Estimated by a model fitted to DFT

- α-Al2O3, Ge at a site normally held by Al paired with an extra Be atom between lattice sites at nearest-neighbour distance: estimated HSE06 reaction energy gain for Ge_Al(-3) + Be_i(0) → Ge_Al–Be_i(-3) 1.69 eV